ML estimates for possibly hypothetical materials (not first-principles results):

Ga2AsP/Mg0.9Hf0.1O1.1 interface by ML-r²SCAN with hybrid band edges (remark: a learned potential made the glass; this method failed a lab check) -> electron barrier 1.24 eV
SiGe3/Zr0.8La0.2O1.9 interface by ML-r²SCAN with hybrid band edges (remark: a learned potential made the glass; this method failed a lab check) -> electron barrier 2.02 eV
SiGe3/Hf0.7Al0.3O1.85 interface by ML-r²SCAN with hybrid band edges (remark: a learned potential made the glass; this method failed a lab check) -> electron barrier 2.47 eV
amorphous Sc0.7Zr0.3O1.2N0.3 on Si by ML-r²SCAN with hybrid band edges (remark: a learned potential made the glass; this method failed a lab check) -> electron barrier 1.15 eV
Ga2AsP/SiO1.71N0.19 interface by ML-r²SCAN with hybrid band edges (remark: a learned potential made the glass; this method failed a lab check) -> electron barrier 3.40 eV
Ge/Si0.8Al0.2O1.9 interface by ML-r²SCAN with hybrid band edges (remark: a learned potential made the glass; this method failed a lab check) -> electron barrier 4.38 eV
GaAs/TbO0.91N0.39 interface by ML-r²SCAN with hybrid band edges (remark: a learned potential made the glass; this method failed a lab check; 4f levels left out) -> electron barrier 1.10 eV
GaN/Ti0.7Ta0.3O2.15 interface by ML-r²SCAN with hybrid band edges (remark: a learned potential made the glass; this method failed a lab check) -> electron barrier 0.80 eV
GaN/Al0.8Sn0.2O0.97N0.42 interface by ML-r²SCAN with hybrid band edges (remark: a learned potential made the glass; this method failed a lab check) -> electron barrier 0.42 eV
GaN/In0.9Si0.1O1.55 interface by ML-r²SCAN with hybrid band edges (remark: a learned potential made the glass; this method failed a lab check) -> electron barrier -1.29 eV
4H-SiC/Hf0.6Lu0.4O1.8 interface by ML-r²SCAN with hybrid band edges (remark: a learned potential made the glass; this method failed a lab check) -> electron barrier 0.65 eV
GaN/Zr0.6Pr0.4O1.8 interface by ML-r²SCAN with hybrid band edges (remark: a learned potential made the glass; this method failed a lab check; 4f levels left out) -> electron barrier 1.53 eV
amorphous Dy0.7Nb0.3O1.8 on Ga2AsSb by ML-r²SCAN with hybrid band edges (remark: a learned potential made the glass; this method failed a lab check; 4f levels left out) -> electron barrier 1.91 eV
GaN/Sm0.9Y0.1O1.5 interface by ML-r²SCAN with hybrid band edges (remark: a learned potential made the glass; this method failed a lab check; 4f levels left out) -> electron barrier 1.20 eV
4H-SiC/Si2Er2O7 interface by ML-r²SCAN with hybrid band edges (remark: a learned potential made the glass; this method failed a lab check; 4f levels left out) -> electron barrier 1.58 eV
amorphous Mg0.9Ta0.1O0.7N0.3 on Ge by ML-r²SCAN with hybrid band edges (remark: a learned potential made the glass; this method failed a lab check) -> electron barrier 1.71 eV
4H-SiC/Si0.7Nd0.3O1.85 interface by ML-r²SCAN with hybrid band edges (remark: a learned potential made the glass; this method failed a lab check; 4f levels left out) -> electron barrier 2.15 eV
GaN/TmO1.29N0.14 interface by ML-r²SCAN with hybrid band edges (remark: a learned potential made the glass; this method failed a lab check; 4f levels left out) -> electron barrier 1.30 eV
single-layer MoS2/B0.8Ge0.2O1.6 interface by ML-r²SCAN with hybrid band edges (remark: a learned potential made the glass; this method failed a lab check) -> electron barrier 2.84 eV
single-layer WSe2/DyO1.29N0.14 interface by ML-r²SCAN with hybrid band edges (remark: a learned potential made the glass; this method failed a lab check; 4f levels left out) -> electron barrier 2.53 eV
4H-SiC/Hf0.7N0.3O2.15 interface by ML-r²SCAN with hybrid band edges (remark: a learned potential made the glass; this method failed a lab check) -> electron barrier 0.62 eV
4H-SiC/Ba2Y2O5 interface by ML-r²SCAN with hybrid band edges (remark: a learned potential made the glass; this method failed a lab check) -> electron barrier -0.29 eV
4H-SiC/Si0.9Sc0.1O1.19N0.51 interface by ML-r²SCAN with hybrid band edges (remark: a learned potential made the glass; this method failed a lab check) -> electron barrier 2.40 eV
Si/Ga0.8Ge0.2O1.6 interface by ML-r²SCAN with hybrid band edges (remark: a learned potential made the glass; this method failed a lab check) -> electron barrier -0.43 eV